ML-r2SCAN+rVV10 predicts that bilayer CuPb₂O₂Cl₂ (remark: this method failed a lab check) has a work of separation of 0.35 J/m^2.

ML-r2SCAN with hybrid band edges gives the interface between a-La₀.₇Y₀.₃O₁.₂₉N₀.₁₄ and single-layer MoTe₂ (remark: a learned potential made the glass; this method failed a lab check) a conduction band offset ΔEc (positive if lower in MoTe₂) of 2.7 eV.